Estimated by a model fitted to DFT

When a complex of Nb in place of one Hf atom and a Te atom occupying an O site in monoclinic HfO2 [P21/c] is calculated with surrogate HSE06 (remark: shallow levels aren't counted), the (0/-1) level measured from the valence band maximum is 4.29 eV.